Q: What does ML-DFT (r2SCAN) give for BaBiO2I (Cmcm)?
A: The birefringence magnitude is 0.152.

Task: estimate the ML-HSE06, on the structure from r²SCAN+U, of the electrons alone, at long wavelengths result for hexagonal Mo₃LuLiO₈ (P6₃mc).
Answer: birefringence magnitude 0.524